Surrogate-model predictions

ML-r2SCAN+rVV10 gives NaBr(100) covered by PtSb(10-10) (remark: this method failed a lab check: work of separation) a work of separation of 0.24 J/m^2.
ML-r2SCAN+rVV10 predicts that ZnO(11-20) covered by SrMoO4(001) has a work of separation of 1.26 J/m^2.
ML-r2SCAN+rVV10 predicts that MgPSe3(0001) covered by ScPd3(111) (remark: this method failed a lab check: work of separation) has a work of separation of 1.13 J/m^2.
ML-r2SCAN+rVV10 gives Nb3Pt(111) covered by Ti2AlN(0001) a work of separation of 4.38 J/m^2.